Estimates from a network trained on simulations for real and hypothetical materials

ML-HSE06 + spin-orbit coupling run on Ga0.875Al0.125Sb–CdS0.1875Se0.3125Te0.5 heterointerface, strained to InSb (001) (remark: this method failed a lab check) finished: hole barrier from the first layer into the second = 0.93 eV
ML-HSE06 + spin-orbit coupling run on In0.25Ga0.75As0.3125Sb0.6875–InAs heterointerface, strained to InAs (110) (remark: this method failed a lab check) finished: hole barrier from the first layer into the second = 0.50 eV
ML-HSE06 + spin-orbit coupling run on Si0.5Ge0.375Sn0.125–Sn heterointerface, strained to Ge (001) (remark: this method failed a lab check) finished: hole barrier from the first layer into the second = -0.29 eV
ML-HSE06 + spin-orbit coupling run on Ga0.125Al0.875As–GaSb0.5P0.5 heterointerface, strained to AlAs (001) (remark: this method failed a lab check) finished: hole barrier from the first layer into the second = -0.93 eV
ML-HSE06 + spin-orbit coupling run on Ga0.125Al0.875Sb–Al0.5In0.5As heterointerface, strained to GaSb (001) (remark: this method failed a lab check) finished: hole barrier from the first layer into the second = 0.36 eV
ML-HSE06 + spin-orbit coupling run on AlP0.5As0.5–In0.1875Al0.1875Ga0.625As heterointerface, strained to GaAs (001) (remark: this method failed a lab check) finished: hole barrier from the first layer into the second = -0.72 eV
ML-HSE06 + spin-orbit coupling run on GaAs–Ga0.75In0.25P heterointerface, strained to InP (001) (remark: this method failed a lab check) finished: hole barrier from the first layer into the second = 0.30 eV
ML-HSE06 + spin-orbit coupling run on Al0.6875Ga0.3125N/In0.1875Al0.6875Ga0.125N on GaN(10−10) (remark: this method failed a lab check) finished: hole barrier from the first layer into the second = -0.12 eV
ML-HSE06 + spin-orbit coupling run on In0.5625Ga0.4375As/GaAs0.4375Sb0.5625 on In0.4375Al0.5625As(001) (remark: this method failed a lab check) finished: hole barrier from the first layer into the second = -0.44 eV
ML-HSE06 + spin-orbit coupling run on Ge–AlP0.125As0.875 heterointerface, strained to Ge0.9Sn0.1 (001) (remark: this method failed a lab check) finished: hole barrier from the first layer into the second = 1.19 eV
ML-HSE06 + spin-orbit coupling run on In0.5Ga0.5P/In0.25Ga0.75As on In0.625Al0.375As(001) (remark: this method failed a lab check) finished: hole barrier from the first layer into the second = -0.33 eV
ML-HSE06 + spin-orbit coupling run on In0.8125Al0.125Ga0.0625As–In0.25Al0.75As0.6875Sb0.3125 heterointerface, strained to InP (001) (remark: this method failed a lab check) finished: hole barrier from the first layer into the second = 0.00 eV
ML-HSE06 + spin-orbit coupling run on Ga0.875In0.125As–In0.0625Al0.875Ga0.0625As heterointerface, strained to AlAs0.625P0.375 (001) (remark: this method failed a lab check) finished: hole barrier from the first layer into the second = 0.54 eV
ML-HSE06 + spin-orbit coupling run on GaSb0.9375As0.0625–GaSb0.5625As0.4375 heterointerface, strained to InP (001) (remark: this method failed a lab check) finished: hole barrier from the first layer into the second = 0.35 eV
ML-HSE06 + spin-orbit coupling run on In0.375Al0.0625Ga0.5625As0.25P0.75–Si heterointerface, strained to AlP0.625Sb0.375 (001) (remark: this method failed a lab check) finished: hole barrier from the first layer into the second = -0.20 eV
ML-HSE06 + spin-orbit coupling run on Al0.6875Ga0.3125As0.5625Sb0.4375–InSb0.1875As0.8125 heterointerface, strained to AlP0.1875Sb0.8125 (001) (remark: this method failed a lab check) finished: hole barrier from the first layer into the second = -0.16 eV